amorphous SiO₂/HfO₂ stack with an oxide layer whose cations are 50% aluminum and 50% thallium
functional: ML-r2SCAN
remark: a learned potential made the glass; this method failed a lab check; the HfO2 is largely crystalline
Vth shift: -0.729 V

amorphous SiO₂/HfO₂ stack with an oxide layer whose cations are 75% tantalum and 25% gadolinium
functional: ML-r2SCAN
remark: a learned potential made the glass; this method failed a lab check; the HfO2 is largely crystalline
Vth shift: -0.173 V

amorphous SiO₂/HfO₂ stack with an oxide layer whose cations are 50% boron and 50% sodium
functional: ML-r2SCAN
remark: a learned potential made the glass; this method failed a lab check; the HfO2 is largely crystalline
Vth shift: -1.098 V

amorphous SiO₂/HfO₂ stack with an oxide layer whose cations are 75% actinium and 25% calcium
functional: ML-r2SCAN
remark: a learned potential made the glass; this method failed a lab check; the HfO2 is largely crystalline
Vth shift: -0.688 V

amorphous SiO₂/HfO₂ stack with an oxide layer whose cations are 75% lead and 25% cesium
functional: ML-r2SCAN
remark: a learned potential made the glass; this method failed a lab check; the HfO2 is largely crystalline
Vth shift: -1.329 V

amorphous SiO2/HfO2 with an oxide layer of 50% Dy and 50% Tc
functional: ML-r2SCAN
remark: a learned potential made the glass; this method failed a lab check; the HfO2 is largely crystalline
Vth shift: -0.288 V

amorphous SiO₂/HfO₂ stack with an oxide layer whose cations are 75% europium and 25% gadolinium
functional: ML-r2SCAN
remark: a learned potential made the glass; this method failed a lab check; the HfO2 is largely crystalline
Vth shift: -0.423 V

amorphous SiO2/HfO2 with an oxide layer of 50% Pb and 50% Te
functional: ML-r2SCAN
remark: a learned potential made the glass; this method failed a lab check; the HfO2 is largely crystalline
Vth shift: -0.827 V

amorphous SiO₂/HfO₂ stack with an oxide layer whose cations are 75% lead and 25% mercury
functional: ML-r2SCAN
remark: a learned potential made the glass; this method failed a lab check; the HfO2 is largely crystalline
Vth shift: -0.897 V

amorphous SiO₂/HfO₂ stack with an oxide layer whose cations are 75% barium and 25% molybdenum
functional: ML-r2SCAN
remark: a learned potential made the glass; this method failed a lab check; the HfO2 is largely crystalline
Vth shift: -1.148 V

amorphous SiO₂/HfO₂ stack with an oxide layer whose cations are 75% lithium and 25% dysprosium
functional: ML-r2SCAN
remark: a learned potential made the glass; this method failed a lab check; the HfO2 is largely crystalline
Vth shift: -0.763 V

amorphous SiO2/HfO2 with an oxide layer of 50% Eu and 50% La
functional: ML-r2SCAN
remark: a learned potential made the glass; this method failed a lab check; the HfO2 is largely crystalline
Vth shift: -0.547 V

amorphous SiO₂/HfO₂ stack with an oxide layer whose cations are 75% technetium and 25% tin
functional: ML-r2SCAN
remark: a learned potential made the glass; this method failed a lab check; the HfO2 is largely crystalline
Vth shift: -0.147 V

amorphous SiO₂/HfO₂ stack with an oxide layer whose cations are 50% carbon and 50% dysprosium
functional: ML-r2SCAN
remark: a learned potential made the glass; this method failed a lab check; the HfO2 is largely crystalline
Vth shift: -0.403 V

amorphous SiO₂/HfO₂ stack with an oxide layer whose cations are 75% rubidium and 25% germanium
functional: ML-r2SCAN
remark: a learned potential made the glass; this method failed a lab check; the HfO2 is largely crystalline
Vth shift: -1.631 V

amorphous SiO₂/HfO₂ interface with 10.9×10¹⁴ silver atoms per cm² added as an oxide layer
functional: ML-r2SCAN
remark: a learned potential made the glass; this method failed a lab check; the HfO2 is largely crystalline
Vth shift: -0.945 V

amorphous SiO2/HfO2 with an oxide layer of 75% B and 25% Ca
functional: ML-r2SCAN
remark: a learned potential made the glass; this method failed a lab check; the HfO2 is largely crystalline
Vth shift: -0.463 V

amorphous SiO₂/HfO₂ stack with an oxide layer whose cations are 50% bismuth and 50% indium
functional: ML-r2SCAN
remark: a learned potential made the glass; this method failed a lab check; the HfO2 is largely crystalline
Vth shift: -0.465 V

amorphous SiO₂/HfO₂ stack with an oxide layer whose cations are 75% lithium and 25% carbon
functional: ML-r2SCAN
remark: a learned potential made the glass; this method failed a lab check; the HfO2 is largely crystalline
Vth shift: -0.913 V

amorphous SiO₂/HfO₂ stack with an oxide layer whose cations are 50% gadolinium and 50% yttrium
functional: ML-r2SCAN
remark: a learned potential made the glass; this method failed a lab check; the HfO2 is largely crystalline
Vth shift: -0.425 V

amorphous SiO2/HfO2 with an oxide layer of 75% V and 25% Mg
functional: ML-r2SCAN
remark: a learned potential made the glass; this method failed a lab check; the HfO2 is largely crystalline
Vth shift: -0.198 V

amorphous SiO2/HfO2 with an oxide layer of Mo, at 3.6×10¹⁴ cations/cm²
functional: ML-r2SCAN
remark: a learned potential made the glass; this method failed a lab check; the HfO2 is largely crystalline
Vth shift: -0.245 V

amorphous SiO2/HfO2 with an oxide layer of 50% Lu and 50% Ti
functional: ML-r2SCAN
remark: a learned potential made the glass; this method failed a lab check; the HfO2 is largely crystalline
Vth shift: -0.091 V

amorphous SiO₂/HfO₂ stack with an oxide layer whose cations are 75% cerium and 25% phosphorus
functional: ML-r2SCAN
remark: a learned potential made the glass; this method failed a lab check; the HfO2 is largely crystalline
Vth shift: -0.562 V

amorphous SiO₂/HfO₂ stack with an oxide layer whose cations are 75% zirconium and 25% calcium
functional: ML-r2SCAN
remark: a learned potential made the glass; this method failed a lab check; the HfO2 is largely crystalline
Vth shift: -0.299 V

amorphous SiO2/HfO2 with an oxide layer of 50% Ho and 50% Ga
functional: ML-r2SCAN
remark: a learned potential made the glass; this method failed a lab check; the HfO2 is largely crystalline
Vth shift: -0.152 V

amorphous SiO₂/HfO₂ stack with an oxide layer whose cations are 75% rubidium and 25% tin
functional: ML-r2SCAN
remark: a learned potential made the glass; this method failed a lab check; the HfO2 is largely crystalline
Vth shift: -1.622 V

amorphous SiO₂/HfO₂ stack with an oxide layer whose cations are 75% titanium and 25% tungsten
functional: ML-r2SCAN
remark: a learned potential made the glass; this method failed a lab check; the HfO2 is largely crystalline
Vth shift: -0.150 V

amorphous SiO₂/HfO₂ stack with an oxide layer whose cations are 75% neodymium and 25% promethium
functional: ML-r2SCAN
remark: a learned potential made the glass; this method failed a lab check; the HfO2 is largely crystalline
Vth shift: -0.575 V

amorphous SiO₂/HfO₂ stack with an oxide layer whose cations are 50% aluminum and 50% tellurium
functional: ML-r2SCAN
remark: a learned potential made the glass; this method failed a lab check; the HfO2 is largely crystalline
Vth shift: -0.374 V

amorphous SiO₂/HfO₂ stack with an oxide layer whose cations are 75% niobium and 25% silver
functional: ML-r2SCAN
remark: a learned potential made the glass; this method failed a lab check; the HfO2 is largely crystalline
Vth shift: -0.443 V

amorphous SiO₂/HfO₂ stack with an oxide layer whose cations are 50% magnesium and 50% thorium
functional: ML-r2SCAN
remark: a learned potential made the glass; this method failed a lab check; the HfO2 is largely crystalline
Vth shift: -0.342 V